Estimated by a model fitted to DFT

* fcc Ag(100)/cubic CuCl(110): ML-predicted r2SCAN+rVV10 (remark: this method failed a lab check: work of separation) work of separation (WoS) 0.87 J/m²
* hexagonal PtSb(10-10)/hexagonal Pd2Si(10-10): ML-predicted r2SCAN+rVV10 work of separation (WoS) 1.83 J/m²
* AgMg(110) deposited on Ti-terminated Ti5Si3(10−11) (Mn5Si3 structure): ML-predicted r2SCAN+rVV10 (remark: this method has passed no lab check, and failed one on pairs that react) interfacial cleavage energy 2.32 J/m²
* tetragonal AgInSe2(110)/rhombohedral GeTe(11-20): ML-predicted r2SCAN+rVV10 work of separation (WoS) 0.65 J/m²
* V(110) deposited on SiO2(100) (rutile structure): ML-predicted r2SCAN+rVV10 (remark: this method failed a lab check: a work of adhesion's change between two substrates) interfacial cleavage energy 1.69 J/m²
* I-42d MgGeP2(100) on F-43m CuCl(110): ML-predicted r2SCAN+rVV10 work of separation (WoS) 0.98 J/m²
* Ba(110) on Hf-ended SrHfO3(101) (orthorhombic perovskite structure): ML-predicted r2SCAN+rVV10 (remark: this method failed a lab check: a work of adhesion's change between two substrates) interfacial cleavage energy 1.42 J/m²
* fcc Au(100)/zinc-blende AlSb(111)A: ML-predicted r2SCAN+rVV10 (remark: this method failed a lab check: work of separation) work of separation (WoS) 1.77 J/m²